Estimates, from a fitted model

For each compound: ML-estimated longitudinal sound velocity [km/s]; ML-estimated highest optical mode frequency [cm^-1]
CrLiSe2 = 4.27 311
LuCo5 (P6/mmm) = 4.79 303
FeMoAu = 4.74 253
CdBa2Sb2 (P6_3/mmc) = 3.23 148
BaNi2As1.9P0.1 = 3.99 258
SbBr2.7Cl0.3 = 2.15 242
ErAlGe0.5Pd0.5 = 4.79 328
LuHf3ZrAl3C7 = 6.8 763
CoCd3As3 = 3.86 259
Zr3SiC2 (P6_3/mmc) = 7.5 614
Ca3.02Er0.98Bi3 = 3.36 198
PbSc2O4 = 5.8 661
SnInTe3 = 2.66 196
Cr2Tl = 3.96 246
Ca0.8V0.2Cl2 = 4.25 297
Hf2B = 4.72 530
CeCu1.01Ag0.1As2 = 4.28 217
InGeS3 = 3.76 410
Mg2Si0.418Sn0.022Ge0.55Sb0.01 = 6.6 286